These calculated values have been blurred a little, so none is exact.

With exchange and correlation described by approximate HSE06 + spin-orbit coupling, the conduction band discontinuity ΔE_c (positive if higher in Al0.5625Ga0.4375Sb) for the interface of GaSb with AlGaSb (Al fraction 0.5625), strained to InAs (001) is about 0.22 eV.
Question: For P migration by the interstitial mechanism in In2O3 (Ia-3, bixbyite, charge +5) (remark: r2SCAN's barrier changed by -0.57 eV from the smaller supercell to the larger, so it may not be converged in the cell's size), what is the barrier to long-range migration in three dimensions in approximate HSE06? Answer: about 1.7 eV.
Approximate r2SCAN predicts the barrier to long-range migration in three dimensions for diffusion of interstitial zinc in zinc-blende GaAs (charge state +2) to be about 0.24 eV.
We consider a Co electrode on ZrO2 (remark: a learned potential made the glass), for which the approximate r2SCAN unrelaxed W_sep is 2.20 J/m².
Modelling the interface of Hg0.3125Zn0.6875S0.125Se0.875 with CdSTe (Te fraction 0.1875), strained to InP (001) with approximate HSE06 + spin-orbit coupling, one finds that the conduction band discontinuity ΔE_c (positive if higher in CdS0.8125Te0.1875) is about 0.1 eV.
